Li3O (Pmmn) by ML-r²SCAN+rVV10 -> bulk modulus 36 GPa
a-Si–Al–Ca–O–N (27 at.% Si, 11.5 at.% Al, 2.5 at.% Ca, 29.5 at.% O and 29.5 at.% N) by ML-r²SCAN+rVV10 (remark: a learned potential made the glass) -> Young's modulus 164 GPa
trigonal Ag2BaS2 (0001)/sulvanite-type Cu3VSe4 (110) by ML-r²SCAN+rVV10 with HSE06 band edges -> valence offset (film less substrate) -0.5 eV
Rh2Zn5 (C2/m), (111) surface by ML-r2SCAN meta-GGA -> work function 4.3 eV
amorphous HfO2–crystalline Nb3YN4 interface, with 4.5 interfacial O atoms per nm² by ML-r2SCAN meta-GGA (remark: a learned potential made the glass; this method failed a lab check) -> effective work function 4.5 eV
cubic SnTe (100)/hexagonal In2Se3 (10-10) by ML-r²SCAN+rVV10 (remark: this method failed a lab check) -> work of separation 0.4 J/m²
Ni5InAs (P4/mmm), (112) surface plane by ML-r2SCAN meta-GGA -> work function 4.7 eV
Au (001)/Ga-terminated Ti2GaC (0001) by ML-r²SCAN+rVV10 (remark: this method failed a lab check) -> work of separation 2.8 J/m²
Ca2Ti2In5Rh4 (P2/m) by ML-r2SCAN meta-GGA -> formation energy -0.6 eV per atom
amorphous Sn54Pb46 oxide by ML-r²SCAN+rVV10 (remark: a learned potential made the glass) -> formation energy -1.6 eV/atom
DyGaO3 (Fddd) by ML-r2SCAN meta-GGA -> mean electron effective mass 0.4 electron masses
Ta4SiSb2 (I4/mcm), (110) surface plane by ML-r2SCAN meta-GGA -> work function 4.8 eV
β-Al1.25In0.5Ga0.25O3/β-(AlxGa1−x)2O3 (x = 0.625) heterostructure, strained to β-Al0.5In0.25Ga1.25O3 (010) by an ML model of a dielectric-dependent hybrid+SOC (remark: this method failed a lab check) -> hole barrier from the first layer into the second -0.1 eV
AlAs0.3125P0.5625Sb0.125/AlP heterostructure, strained to GaAs (001) by ML-HSE06+SOC (remark: this method failed a lab check) -> electron barrier from the first layer into the second -0.2 eV
Al alloyed with Ir (T = 500 K) by ML-r2SCAN meta-GGA -> free energy of segregation to grain boundaries -0.6 eV
Na2GdYSe4 (R-3m), Y migration by the interstitial mechanism, charge: 2, path: the easiest by ML-r²SCAN+rVV10 on a learned potential's paths -> migration barrier 1.5 eV
Be2HfZrO6 (P21/c) by ML-HSE06 hybrid DFT -> static dielectric constant 19
amorphous Sb57Al23Ta20 oxynitride with 38% N by ML-r2SCAN meta-GGA (remark: a learned potential made the glass) -> formation energy -1.6 eV/atom
Na2MgN (Immm) by ML-r2SCAN meta-GGA -> shear modulus 13 GPa
YInSe3 (R3m) by ML-r²SCAN+rVV10 (remark: without LO-TO splitting) -> highest zone-center phonon frequency 241 cm⁻¹
ZnxCd1−xSe (x = 0.1875)/GaAs heterostructure, strained to ZnS0.3125Te0.6875 (001) by ML-HSE06+SOC (remark: this method failed a lab check) -> electron barrier from the first layer into the second 0.2 eV
Ho(SeO3)F (P21/c), N on the O site (NO) by ML-r²SCAN with HSE06 band edges (remark: further charges may be stable; 4f levels left out) -> transition level above valence band (+1/0) 1.8 eV
single-layer MoSe2/Ti3C2Cl2 interface by ML-r²SCAN+rVV10 with HSE06 band edges (remark: this method failed a lab check) -> electron barrier 0.8 eV
C14H12O4S (Cc) by ML-r²SCAN+rVV10 -> hole mass 10 m_e